At the ML-r2SCAN level, Ti$_3$Mn$_4$Si$_4$ (Immm) shows a stiffness coefficient c$_{33}$ of 276 GPa.
At the ML-r2SCAN+rVV10 level, ZrNBr (C2/c) shows a stiffness coefficient c$_{33}$ of 77 GPa.
According to ML-r2SCAN, Y$_2$NbAlB$_8$ (P6/mmm) has a stiffness coefficient c$_{33}$ of 359 GPa.
At the ML-r2SCAN level, TiGaCo$_6$Pd$_6$Rh$_3$ (P1) shows a stiffness coefficient c$_{33}$ of 269 GPa.
At the ML-r2SCAN level, Rb$_2$CoRuGa (Imm2) shows a stiffness coefficient c$_{33}$ of 57 GPa.
According to ML-r2SCAN, Ba$_2$Ag$_4$SbAs$_3$ (P-4m2) has a stiffness coefficient c$_{33}$ of 97 GPa.
According to ML-r2SCAN, Ca3MgCu8O8 (I41/amd) has a stiffness coefficient c$_{33}$ of 171 GPa.
At the ML-r2SCAN level, Ta$_4$WPt$_5$ (P4/mmm) shows a stiffness coefficient c$_{33}$ of 470 GPa.
According to ML-r2SCAN, La$_2$CoSn$_2$ (C2/m) has a stiffness coefficient c$_{33}$ of 105 GPa.
At the ML-r2SCAN+U level, BiMnIrO6 (P42nm) shows a stiffness coefficient c$_{33}$ of 306 GPa.
According to ML-r2SCAN, La6RuRhPt2 (R3) has a stiffness coefficient c$_{33}$ of 66 GPa.
According to ML-r2SCAN, Al4Zn4IrPt21 (P-3m1) has a stiffness coefficient c$_{33}$ of 344 GPa.